Estimates for ideal, clean interfaces

Calculations on Fm-3m HfB12(100) on R-3c Ga2O3(01-12) with ML-predicted r2SCAN+rVV10 (remark: this method failed a lab check: work of separation) yield a W_sep of 3.1 J/m².

Calculations on CuPd(110) on RuO2(110) (rutile structure) with ML-predicted r2SCAN+rVV10 (remark: this method has passed no lab check, and failed one on pairs that react) yield a W_sep of 1.79 J/m².

Calculations on the V3Sn(100)/Ti5Si3(10-10) interface with ML-predicted r2SCAN+rVV10 yield a W_sep of 4.19 J/m².

Calculations on the Cr(100)/monoclinic MoO2(010) interface with ML-predicted r2SCAN+rVV10 yield a W_sep of 2.66 J/m².

Calculations on the CsF(110)/SrZnO2(001) interface with ML-predicted r2SCAN+rVV10 yield a W_sep of 1.07 J/m².

With ML-predicted r2SCAN+rVV10, we obtain for the PtCoO2(11-20)/K2Te(110) interface (remark: this method failed a lab check: work of separation) a W_sep of 0.92 J/m².

Calculations on the AlPO4(0001)/BiTaO4(010) interface with ML-predicted r2SCAN+rVV10 yield a W_sep of 0.34 J/m².

Calculations on the YSi(111)/LaRh(010) interface with ML-predicted r2SCAN+rVV10 yield a W_sep of 1.7 J/m².

Calculations on the TmAu(100)/TiSi(210) interface with ML-predicted r2SCAN+rVV10 yield a W_sep of 2.66 J/m².

Calculations on the Rb2PtS2(013)/AlP(110) interface with ML-predicted r2SCAN+rVV10 yield a W_sep of 0.67 J/m².

Calculations on the BaAg5(0001)/TiB(101) interface with ML-predicted r2SCAN+rVV10 yield a W_sep of 2.61 J/m².

With ML-predicted r2SCAN+rVV10, we obtain for the SrHg(100)/SrBi2Ta2O9(100) interface (remark: this method failed a lab check: work of separation) a W_sep of 2.41 J/m².

Calculations on the AuZn(111)/LaCuO3(01-12) interface with ML-predicted r2SCAN+rVV10 yield a W_sep of 3.52 J/m².

Calculations on the Mo3Ge(100)/monoclinic BiVO4(11-1) interface with ML-predicted r2SCAN+rVV10 (remark: this method failed a lab check: work of separation) yield a W_sep of 2.09 J/m².

With ML-predicted r2SCAN+rVV10, we obtain for the PtSb(10-10)/Si(100) interface (remark: this method failed a lab check: work of separation) a W_sep of 1.75 J/m².

With ML-predicted r2SCAN+rVV10, we obtain for the NbIr(101)/Sr(0001) interface a W_sep of 2.14 J/m².